Estimates, from a fitted model

For each compound: ML-estimated band gap energy [electron volts]; ML-estimated highest phonon frequency [cm⁻¹]
Pr₄C₂F₅ 1.43 635
ZnHg2.7Eu0.3Se2Cl4 2.37 334
Cu₃KSn₂O₆ 2.13 750
Na2Mo(I2O7)2 3.24 899
SnSO 2.41 574
Cr₀.₉₉Hf₀.₀₁Si₂ 0.41 461
LiAl₀.₉₅In₀.₀₅C₄O₈ (space group No. 63) 4.47 1884
Sr₃CuV₂O₉ 2.13 908
KTbSe₂ (space group No. 166) 3.02 183
Te₃.₉₅H₃₂Pt₀.₀₅C₂₂ 2.02 3307
LuTa₀.₉₉Nb₀.₀₁O₄ (space group No. 13) 5.03 823
SiYbO₃ 2.51 938
Fe₁.₉₈Al₀.₀₂O₃ 2.20 645
RbAs₃Se₂O₁₂ 4.18 958
La₄S₀.₃Se₂.₇O₄ 1.93 498
HoB₄P₃O₁₂ (space group No. 15) 6.90 1498
Sn₀.₆Al₀.₄O₂ 4.40 827
BiMg3Sb 0.16 242
SrBa₃NbTaO₉ 3.86 844
La₂.₂₁Zr₀.₇₉Se₄ 0.83 222
SrCd1.8Zn0.2N2 1.09 460
CaCrSe₄ (space group No. 141) 0.99 321
In₂FeTe₄ 0.92 201
PdNb₂S₄O₂ 0.98 705